Predictions of a model fitted to DFT for real and hypothetical materials:

Ti2Pd3 on β-Ga2O3(100); ML-r2SCAN with HSE06 band edges (remark: this method failed a lab check); electron injection barrier 0.24 eV
Hf4OBr (1 0 0) surface (I41md); ML-DFT (r2SCAN); vacuum work function 3.66 eV
FeCo4Ga (2 0 1) surface (C2/m); ML-DFT (r2SCAN); vacuum work function 4.58 eV
Fe4CoSiB2 (I4/mcm), (100) surface; ML-DFT (r2SCAN); carbon adsorption energy calculated with the r²SCAN functional 1.68 eV
HfSeS (R3m); ML-DD-r2SCANH with spin-orbit coupling; estimated band gap 1.48 eV
tetragonal Mo2B(211)/hexagonal Ba4Ta2O9(0001) interface; ML-r2SCAN+rVV10 with HSE06 band edges (remark: this method failed a lab check); electron injection barrier 3.04 eV
C18H16Fe2N2O10 (P-1); ML-r2SCAN+rVV10; effective mass of electrons 12.7 m0
Al0.25Ga0.75As0.8125P0.1875/Al0.125Ga0.875As0.5P0.5 on GaAs(001); ML-HSE06 with spin–orbit coupling (remark: this method failed a lab check); valence band discontinuity ΔEv (positive if higher in Al0.25Ga0.75As0.8125P0.1875) 0.02 eV
Sr2Y11Sc3In44Pd4 (P4/mmm); ML-DFT (r2SCAN); estimated band gap 0.00 eV
U3CS3Br5 (P1); ML-r2SCAN+rVV10; elastic shear modulus 12.8 GPa
Ta2B (R-3m); ML-DFT (r2SCAN); estimated band gap 0.00 eV
Ba8Sn20Bi7 (0 0 1) surface (C2/c); ML-r2SCAN+rVV10; vacuum work function 3.77 eV